Machine-learning estimates, not calculations

Task: estimate the surrogate r²SCAN+rVV10 result for LaN (100) with a HoTl (111) overlayer (remark: this method failed a lab check: work of separation).
Answer: W_sep 1.4 J/m^2

Q: What does surrogate r²SCAN+rVV10 give for CuAu3 (110) with an Au (110) overlayer?
A: The W_sep is 2.97 J/m^2.

Q: What does surrogate r²SCAN+rVV10 give for P63/mmc V2AlC(10-10) on Pm-3n Cr3Si(100)?
A: The W_sep is 3.12 J/m^2.

Q: What does surrogate r²SCAN+rVV10 give for LaSeF (10-12) with a SrTl (110) overlayer (remark: this method failed a lab check: work of separation)?
A: The W_sep is 1.39 J/m^2.

Q: What does surrogate r²SCAN+rVV10 give for TiC (100) with a Pt2Ge (10-11) overlayer?
A: The W_sep is 2.61 J/m^2.

Q: What does surrogate r²SCAN+rVV10 give for YbSi2 (11-20) with a ZrTe5 (010) overlayer?
A: The W_sep is 0.56 J/m^2.

Q: What does surrogate r²SCAN+rVV10 give for LaTe (100) with a Pd (110) overlayer?
A: The W_sep is 2.96 J/m^2.

Q: What does surrogate r²SCAN+rVV10 give for LaFeO3 (100) with a BiO2 (100) overlayer?
A: The W_sep is 0.9 J/m^2.

Q: What does surrogate r²SCAN+rVV10 give for Pm-3m YbPd(110) on Pm-3m ScPt3(110)?
A: The W_sep is 3.56 J/m^2.

Task: estimate the surrogate r²SCAN+rVV10 result for Rb2Se (110) with a ZrGe2 (010) overlayer (remark: this method failed a lab check: work of separation).
Answer: W_sep 0.74 J/m^2

Task: estimate the surrogate r²SCAN+rVV10 result for P4/mmm Sr2Nb5O9(001) on F-43m GaP(110) (remark: this method failed a lab check: work of separation).
Answer: W_sep 0.91 J/m^2

Q: What does surrogate r²SCAN+rVV10 give for P-421c Pd4S(100) on P-3m1 SrMg2As2(0001) (remark: this method failed a lab check: work of separation)?
A: The W_sep is 2.12 J/m^2.

Q: What does surrogate r²SCAN+rVV10 give for R-3m NaTmS2(10-14) on P4/nmm BiOCl(001)?
A: The W_sep is 0.54 J/m^2.

Q: What does surrogate r²SCAN+rVV10 give for AlTi4N3 (0001) with a MoSi2 (110) overlayer?
A: The W_sep is 5.05 J/m^2.

Task: estimate the surrogate r²SCAN+rVV10 result for Zr2Se (010) with a Mg (0001) overlayer.
Answer: W_sep 1.61 J/m^2

Q: What does surrogate r²SCAN+rVV10 give for I4/m Ti5Te4(110) on I41/amd Sn(100)?
A: The W_sep is 0.59 J/m^2.

Q: What does surrogate r²SCAN+rVV10 give for Pd (111) with a NbRh3 (110) overlayer?
A: The W_sep is 4.36 J/m^2.

Task: estimate the surrogate r²SCAN+rVV10 result for Ca4Al6O13 (100) with a HfPdSn (100) overlayer.
Answer: W_sep 1.27 J/m^2

Task: estimate the surrogate r²SCAN+rVV10 result for YB4 (001) with a PdCu3 (100) overlayer.
Answer: W_sep 3.15 J/m^2

Task: estimate the surrogate r²SCAN+rVV10 result for SiC2N4 (100) with a BaZrO3 (100) overlayer.
Answer: W_sep 1.14 J/m^2

Task: estimate the surrogate r²SCAN+rVV10 result for AlInAs2 (001) [zincblende (100)] with a BiOF (001) overlayer.
Answer: W_sep 0.44 J/m^2

Task: estimate the surrogate r²SCAN+rVV10 result for Ti8C5 (0001) with a TiC (100) overlayer.
Answer: W_sep 4.23 J/m^2

Task: estimate the surrogate r²SCAN+rVV10 result for Fm-3m NiSi2(111) on Fm-3m Ir(111).
Answer: W_sep 4.3 J/m^2

Task: estimate the surrogate r²SCAN+rVV10 result for BaSe (100) with an Ag2F (10-10) overlayer (remark: this method failed a lab check: work of separation).
Answer: W_sep 1.09 J/m^2

Task: estimate the surrogate r²SCAN+rVV10 result for RbCl (100) with a bcc W (110) overlayer (remark: this method failed a lab check: work of separation).
Answer: W_sep 0.33 J/m^2

Q: What does surrogate r²SCAN+rVV10 give for V3S (110) with a PdSb2 (100) overlayer?
A: The W_sep is 1.83 J/m^2.

Q: What does surrogate r²SCAN+rVV10 give for RbYS2 (0001) with a Li (100) overlayer (remark: this method failed a lab check: work of separation)?
A: The W_sep is 0.1 J/m^2.

Task: estimate the surrogate r²SCAN+rVV10 result for P42/mnm MoO2(100) on Fm-3m SrS(100) (remark: this method failed a lab check: work of separation).
Answer: W_sep 0.61 J/m^2

Task: estimate the surrogate r²SCAN+rVV10 result for Co2MnAl (100) with a MnGa (001) overlayer.
Answer: W_sep 4.92 J/m^2

Task: estimate the surrogate r²SCAN+rVV10 result for Bi(0001) on W5Si3(101) (W5Si3 structure) (remark: this method has passed no lab check, and failed one on pairs that react).
Answer: W_sep 1.47 J/m^2

Task: estimate the surrogate r²SCAN+rVV10 result for GeS (100) with a BeO (10-10) overlayer.
Answer: W_sep 0.49 J/m^2

Task: estimate the surrogate r²SCAN+rVV10 result for MgIn2S4 (100) with a ZnSe (100) overlayer.
Answer: W_sep 1.37 J/m^2